| crystal | space group | case | method | remark | result |
|---|---|---|---|---|---|
| Zr8C4N3 | P4332 | (211) surface | ML-DFT-r2SCAN | - | WF 3.02 eV |
| mercury(II) iodide | P-3m1, No. 164 | - | ML-r2SCAN+U+rVV10 and PBEsol+U | - | low-frequency dielectric constant 14.6 |
| CuMnAs(110)/Cr(110) interface, coincidence cell 2 | - | - | ML-r2SCAN+rVV10 | this method failed a lab check | W_sep 3.32 J/m^2 |
| YCa3 | Pm-3m | - | ML-DFT-r2SCAN | - | average linear thermal expansion coefficient at 300 K 16.7 ×10⁻⁶ K⁻¹ |
| Ge4As2Te7(0001)/Mg2SiO4(101) interface | - | - | ML-r2SCAN+rVV10 | this method failed a lab check | W_sep 0.51 J/m^2 |
| C24H24BN | I-42m, No. 121 | B_N defect | ML-DFT-HSE06 | further charges may be stable | transition level ε(+1/0) measured from the VBM 0.65 eV |
| Mg3Zn2Ni42Ag3Sn8 | P4/mmm, No. 123 | - | ML-DFT-r2SCAN | - | plasma energy 2.75 eV |
| Ti9Bi2C3N3 | Cm, No. 8 | - | ML-DFT-r2SCAN | - | estimated electronic band gap 0.00 eV |
| Rb5Nb10O27F | Pm | - | ML-HSE06, on the structure from r2SCAN | - | ion-clamped dielectric constant from the HSE06 hybrid functional 3.99 |
| CdxZn1−xO (x = 0.25)–MgxZn1−xO (x = 0.25) heterointerface, pseudomorphic on GaN(0001) | - | - | ML-HSE06+SOC | this method failed a lab check | valence band lineup (Cd0.25Zn0.75O measured from Mg0.25Zn0.75O) 0.29 eV |
| ZnSe1−xSx (x = 0.0625)–InxAl1−xAs (x = 0.75) heterointerface, pseudomorphic on InP(001) | - | - | ML-HSE06+SOC | this method failed a lab check | valence band lineup (ZnSe0.9375S0.0625 measured from In0.75Al0.25As) -0.67 eV |
| SrAmGaGeO6 | P42/mmc | - | ML-PBE0 | - | optical dielectric constant 4.21 |